InxGa1−xAs (x = 0.6875)–ZnS0.3125Se0.125Te0.5625 heterointerface (substrate: InP(001))
functional: ML-HSE06 + spin-orbit coupling
remark: this method failed a lab check
valence band offset of the first layer with respect to the second layer: 0.38 eV

InxGa1−xAs (x = 0.875)–InxAl1−xSb (x = 0.4375) heterointerface (substrate: In0.75Ga0.25Sb(001))
functional: ML-HSE06 + spin-orbit coupling
remark: this method failed a lab check
valence band offset of the first layer with respect to the second layer: -0.03 eV

GaAs0.0625Sb0.9375/In0.625Al0.375As0.25P0.75 on InP(110)
functional: ML-HSE06 + spin-orbit coupling
remark: this method failed a lab check
valence band offset of the first layer with respect to the second layer: 1.29 eV

InAs–InxGa1−xAs (x = 0.8125) heterointerface (substrate: In0.2Ga0.8As(110))
functional: ML-HSE06 + spin-orbit coupling
remark: this method failed a lab check
valence band offset of the first layer with respect to the second layer: 0.07 eV

InxGa1−xP (x = 0.5)–In0.5625Al0.4375As0.125P0.875 heterointerface (substrate: GaAs(110))
functional: ML-HSE06 + spin-orbit coupling
remark: this method failed a lab check
valence band offset of the first layer with respect to the second layer: 0.09 eV

InxGa1−xAs (x = 0.1875)–AlxGa1−xAs (x = 0.6875) heterointerface (substrate: InP(001))
functional: ML-HSE06 + spin-orbit coupling
remark: this method failed a lab check
valence band offset of the first layer with respect to the second layer: 0.33 eV

Hg0.5625Zn0.4375S/GaAs0.9375Sb0.0625 on GaAs(001)
functional: ML-HSE06 + spin-orbit coupling
remark: this method failed a lab check
valence band offset of the first layer with respect to the second layer: -1.01 eV

InxGa1−xAs (x = 0.3125)–GaP heterointerface (substrate: GaAs(001))
functional: ML-HSE06 + spin-orbit coupling
remark: this method failed a lab check
valence band offset of the first layer with respect to the second layer: 0.42 eV

Ge/ZnSe0.9375Te0.0625 on AlAs0.875P0.125(001)
functional: ML-HSE06 + spin-orbit coupling
remark: this method failed a lab check
valence band offset of the first layer with respect to the second layer: 1.35 eV

In0.25Ga0.75As0.25P0.75–ZnS1−xSex (x = 0.4375) heterointerface (substrate: GaSb(001))
functional: ML-HSE06 + spin-orbit coupling
remark: this method failed a lab check
valence band offset of the first layer with respect to the second layer: 0.69 eV

GaAs1−xPx (x = 0.375)–GaAs1−xPx (x = 0.625) heterointerface (substrate: GaAs(001))
functional: ML-HSE06 + spin-orbit coupling
remark: this method failed a lab check
valence band offset of the first layer with respect to the second layer: 0.06 eV

GaAs1−xSbx (x = 0.625)–GaAs heterointerface (substrate: In0.1875Ga0.8125As(110))
functional: ML-HSE06 + spin-orbit coupling
remark: this method failed a lab check
valence band offset of the first layer with respect to the second layer: 0.70 eV

InxGa1−xAs (x = 0.3125)–Hg0.5Zn0.375Cd0.125Se heterointerface (substrate: GaAs(001))
functional: ML-HSE06 + spin-orbit coupling
remark: this method failed a lab check
valence band offset of the first layer with respect to the second layer: 0.40 eV

In0.3125Ga0.6875As0.125Sb0.875–AlSb heterointerface (substrate: GaSb(110))
functional: ML-HSE06 + spin-orbit coupling
remark: this method failed a lab check
valence band offset of the first layer with respect to the second layer: 0.45 eV

InxGa1−xAs (x = 0.125)–Hg0.125Zn0.875S0.0625Se0.9375 heterointerface (substrate: InP(001))
functional: ML-HSE06 + spin-orbit coupling
remark: this method failed a lab check
valence band offset of the first layer with respect to the second layer: 0.74 eV

ZnxCd1−xSe (x = 0.25)–In0.5Al0.1875Ga0.3125As0.5625P0.4375 heterointerface (substrate: Zn0.625Cd0.375Se(001))
functional: ML-HSE06 + spin-orbit coupling
remark: this method failed a lab check
valence band offset of the first layer with respect to the second layer: -0.48 eV